Zn(XeF₂)₂(AsF₆)₂ (Pbam, no. 55)
functional: ML-r²SCAN + spin-orbit coupling
valence-band spin-splitting energy: 0.00 meV

Al3F11 (C2/c)
functional: ML-r²SCAN + spin-orbit coupling
valence-band spin-splitting energy: 0.00 meV

Sr4SeS3 (Cmmm)
functional: ML-r²SCAN + spin-orbit coupling
valence-band spin-splitting energy: 0.00 meV

tin(II) metaphosphate (P2₁/c, no. 14)
functional: ML-r²SCAN + spin-orbit coupling
valence-band spin-splitting energy: 0.00 meV